Task: estimate the ML-r²SCAN result for amorphous Ti66Zr34 oxide (remark: a learned potential made the glass).
Answer: total dielectric constant (electronic + ionic) 28.5

Task: estimate the ML-r²SCAN result for amorphous Al81Sr19 oxide (remark: a learned potential made the glass).
Answer: total dielectric constant (electronic + ionic) 9.1

Task: estimate the ML-r²SCAN result for 80.6Y2O3·14.8SiO2·4.6Al2O3 glass (remark: a learned potential made the glass).
Answer: total dielectric constant (electronic + ionic) 17.0

Q: What does ML-r²SCAN give for amorphous Si81Cu19 oxynitride with 22% N (remark: a learned potential made the glass)?
A: The total dielectric constant (electronic + ionic) is 5.69.

Q: What does ML-r²SCAN give for amorphous Zn77Sn16Ti4Si3 oxide (remark: a learned potential made the glass)?
A: The total dielectric constant (electronic + ionic) is 13.7.

Q: What does ML-r²SCAN give for 77.5SnO2·17.8SiO2·4.7In2O3 glass (remark: a learned potential made the glass)?
A: The total dielectric constant (electronic + ionic) is 12.9.

Q: What does ML-r²SCAN give for 63La2O3·37Lu2O3 glass (remark: a learned potential made the glass)?
A: The total dielectric constant (electronic + ionic) is 22.0.

Q: What does ML-r²SCAN give for 49.2P2O5·20.3Ga2O3·30.5SiO2 glass (remark: a learned potential made the glass)?
A: The total dielectric constant (electronic + ionic) is 5.06.